Crystal & Space group & Case & Theory & Remark & (0/−) charge transition level below the CBM [eV] \\
\hline
LaBO3 & P21/m, monoclinic & point defect P_O & ML-DD-RSH-CAM & further charges may be stable & 3.80 \\
NaSrBiSe3 & C2/m & P on Bi's site & ML-DD-RSH-CAM & further charges may be stable & 0.34 \\
Ag2Y3LiBa3Te9 & C2, monoclinic & point defect Vac_Y & ML-r²SCAN+rVV10 with HSE06 band edges & further charges may be stable & 1.22 \\
CdAg2SiTe4 & I-42m, tetragonal & point defect Sn_Si & ML-r²SCAN+rVV10 with HSE06 band edges & further charges may be stable & 0.01 \\
MgZn2S3 & Imm2 & Li on Zn's site & ML-r²SCAN with HSE06 band edges & further charges may be stable & 3.18 \\
ReCl3 & R-3m, rhombohedral & point defect Cl_i & ML-HSE & further charges may be stable & 0.75 \\
Cd2MgTe3 & Cc, monoclinic & point defect Vac_Te & ML-DD-RSH-CAM & further charges may be stable & 0.36 \\
HgZn2S3 & Cc & N on S's site & ML-HSE & further charges may be stable & 1.75 \\
Ge2SeTe & P21/m, monoclinic & point defect Al_Ge & ML-r²SCAN+rVV10 with HSE06 band edges & further charges may be stable & 0.35 \\
Sr3Al3Ge2SbO14 & P321 & Mn on Ge's site & ML-HSE & further charges may be stable & 2.55 \\
NaSbS2 & C2/c & Ni on Sb's site & ML-r²SCAN with HSE06 band edges & further charges may be stable & 1.39 \\
AlTlTe3 & Cc, monoclinic & point defect Sn_Tl & ML-r²SCAN+rVV10 with HSE06 band edges & further charges may be stable & 0.46 \\
Zn3HgSe4 & Pmn21, orthorhombic & point defect Ir_Hg & ML-r²SCAN+rVV10 with HSE06 band edges & further charges may be stable & 0.09 \\
AlZnAsS & R3m, rhombohedral & point defect Si_Al & ML-r²SCAN with HSE06 band edges & further charges may be stable & 0.02 \\
zinc blende ZnTe & - & point defect Vac_Zn & ML-HSE & further charges may be stable & 2.13 \\
ScYS3 & R3m, rhombohedral & point defect Vac_Y & ML-HSE & further charges may be stable & 1.99 \\
BiSc8KTe14 & C2/m, monoclinic & point defect Sb_Bi & ML-r²SCAN+rVV10 with HSE06 band edges & further charges may be stable & 0.46 \\
Be2Si2Sb3P & C2, monoclinic & point defect Vac_Sb & ML-HSE & further charges may be stable & 0.36 \\
MgCaSi & Pnma, orthorhombic & point defect Li_Ca & ML-HSE & further charges may be stable & 0.28 \\
WSeS & P-6m2, hexagonal & vanadium replacing W & ML-HSE & further charges may be stable & 1.02 \\
NbAg3Te2S2 & Cmm2, orthorhombic & point defect Vac_S & ML-r²SCAN+rVV10 with HSE06 band edges & further charges may be stable & 0.21 \\
W2Ag3Na3O6F6 & R-3, rhombohedral & point defect Hf_W & ML-HSE & further charges may be stable & 2.91 \\
SiSe2 & Fdd2, orthorhombic & vanadium replacing Si & ML-DD-RSH-CAM & further charges may be stable & 1.73 \\
Zr2N2Se & P63/mmc, hexagonal & point defect N_i & ML-r²SCAN with HSE06 band edges & further charges may be stable & 0.58 \\